P–La–Ti–Zr–O glass (15.9 at.% P, 6.3 at.% La, 6 at.% Ti, 3.5 at.% Zr and 68.3 at.% O) | ML-r2SCAN+rVV10 (remark: a learned potential made the glass) | elastic modulus (E): 69 GPa
tetragonal KNaNdTaO5 in P4/nmm | ML-HSE06 (remark: 4f levels left out) | predicted VBM–CBM gap: 5.11 eV
Fe2Li3 in R-3m, neutral Fe vacancy, Fe-rich | ML-r²SCAN | E_form: 0.86 eV
hexagonal Ti2AlOs in P63/mmc | ML-r²SCAN | ΔHf: -0.55 eV atom⁻¹
trigonal KZnGa3P4 in P3m1 | ML-r²SCAN | ΔHf: -0.50 eV atom⁻¹
RuNb2O6 in I4/mmm | ML-r²SCAN | ΔHf: -2.28 eV atom⁻¹
Sc4AsS4 in I4/m | ML-GW (G0W0 from r2SCAN) | predicted VBM–CBM gap: 0.47 eV
CoGaNbS5 in P21/m | ML-GGA-PBEsol | intrinsic resistivity at 300 K: 141 μΩ·cm
HfTh2C3 in Immm | ML-GGA-PBEsol | bulk modulus: 172 GPa
monoclinic Ba3La2(CO3)5F2 in C2/m, (31-1) face | ML-r²SCAN | γ_surf: 0.51 J m-2
trigonal Ca12Tl4Zn6S3F34 in P3 | ML-HSE06 | predicted VBM–CBM gap: 3.66 eV
orthorhombic Cu2Y2O5 in Pna21 | ML-r2SCAN+U (remark: without LO-TO splitting) | maximum zone-center phonon frequency (no LO-TO splitting): 641 cm-1
InAlN (In content 12.5%)–AlGaN (Al content 62.5%) heterointerface, coherently strained to (0001)-oriented GaN | ML-HSE06+SOC (remark: this method failed a lab check) | barrier height for holes going from In0.125Al0.875N to Al0.625Ga0.375N: -0.09 eV
cubic Pd3S4 in Fd-3m | ML-r²SCAN | intrinsic resistivity at 300 K: 59 μΩ·cm
CaN2 in C2/c, neutral Ca vacancy, Ca-rich | ML-r²SCAN | E_form: 4.07 eV
monoclinic Sc2GeTe4 in P2/m | ML-r²SCAN | modulus of rigidity: 26.4 GPa